Estimated by a model fitted to DFT

Q: What does ML-estimated r2SCAN+rVV10 give for hexagonal Cr2AlC(10-10)/tetragonal FeNi(001)?
A: The work of separation W_sep is 3.38 J m⁻².

Task: estimate the ML-estimated r2SCAN+rVV10 result for Pm-3m NbRh3(100) on Pm-3m ZrIr3(100).
Answer: work of separation W_sep 7.51 J m⁻²

Task: estimate the ML-estimated r2SCAN+rVV10 result for tetragonal SnO2(100)/cubic LaN(100).
Answer: work of separation W_sep 1.38 J m⁻²

Task: estimate the ML-estimated r2SCAN+rVV10 result for tetragonal InGaAs2(100) [zincblende (110)]/cubic CoCr2O4(110).
Answer: work of separation W_sep 1.34 J m⁻²

Task: estimate the ML-estimated r2SCAN+rVV10 result for P63mc MoN(10-10) on P63/mmc Os(0001).
Answer: work of separation W_sep 4.22 J m⁻²

Q: What does ML-estimated r2SCAN+rVV10 give for Pnma ZrGe(001) on Pm-3m SrTl(100)?
A: The work of separation W_sep is 1.52 J m⁻².

Q: What does ML-estimated r2SCAN+rVV10 give for rhombohedral Ni3C(01-12)/rhombohedral NaNO3(0001) (remark: this method failed a lab check: work of separation)?
A: The work of separation W_sep is 0.72 J m⁻².

Task: estimate the ML-estimated r2SCAN+rVV10 result for P-6m2 MoC(11-20) on Pm-3m RuAl(110).
Answer: work of separation W_sep 4.23 J m⁻²

Task: estimate the ML-estimated r2SCAN+rVV10 result for cubic Ag3PO4(100)/orthorhombic PtGeSe(010).
Answer: work of separation W_sep 1.19 J m⁻²

Task: estimate the ML-estimated r2SCAN+rVV10 result for hexagonal Zr(10-10)/orthorhombic AuSn4(110).
Answer: work of separation W_sep 2.84 J m⁻²

Q: What does ML-estimated r2SCAN+rVV10 give for tetragonal Gd2BiO2(101)/rhombohedral Ni3S2(21-31)?
A: The work of separation W_sep is 1.32 J m⁻².

Q: What does ML-estimated r2SCAN+rVV10 give for orthorhombic PdSi(101)/cubic TiW(110) [bcc (110)]?
A: The work of separation W_sep is 3.63 J m⁻².

Task: estimate the ML-estimated r2SCAN+rVV10 result for P3121 BaZnO2(10-10) on Pnma SrZnO2(001).
Answer: work of separation W_sep 1.92 J m⁻²

Q: What does ML-estimated r2SCAN+rVV10 give for Pm-3m ThTe(100) on Fm-3m Ag(100)?
A: The work of separation W_sep is 2.53 J m⁻².

Task: estimate the ML-estimated r2SCAN+rVV10 result for hexagonal Ni3N(0001)/trigonal ZrTe2(0001).
Answer: work of separation W_sep 1.54 J m⁻²

Q: What does ML-estimated r2SCAN+rVV10 give for tetragonal TiGa3(101)/cubic Li(100)?
A: The work of separation W_sep is 2.12 J m⁻².

Q: What does ML-estimated r2SCAN+rVV10 give for trigonal TiSe2(0001)/cubic PbS(100) (remark: this method failed a lab check: work of separation)?
A: The work of separation W_sep is 0.42 J m⁻².

Q: What does ML-estimated r2SCAN+rVV10 give for hexagonal ZrTe(10-10)/tetragonal MnIr(110)?
A: The work of separation W_sep is 2 J m⁻².

Task: estimate the ML-estimated r2SCAN+rVV10 result for P6/mmm La10Si8O3(10-10) on Fm-3m Xe(110) (remark: this method failed a lab check: work of separation).
Answer: work of separation W_sep 0.21 J m⁻²

Task: estimate the ML-estimated r2SCAN+rVV10 result for tetragonal SrGa4(112)/cubic LaRh2(100).
Answer: work of separation W_sep 2.58 J m⁻²

Q: What does ML-estimated r2SCAN+rVV10 give for cubic ErMg(100)/cubic NdCd(110)?
A: The work of separation W_sep is 2.04 J m⁻².

Q: What does ML-estimated r2SCAN+rVV10 give for orthorhombic BaZnF4(110)/cubic MgO(100)?
A: The work of separation W_sep is 0.85 J m⁻².

Task: estimate the ML-estimated r2SCAN+rVV10 result for C2/m Al2O3(100) on P63/mmc InGaO3(11-20).
Answer: work of separation W_sep 1.23 J m⁻²

Task: estimate the ML-estimated r2SCAN+rVV10 result for rhombohedral Bi2Se3(0001)/trigonal SrZn2P2(0001).
Answer: work of separation W_sep 0.52 J m⁻²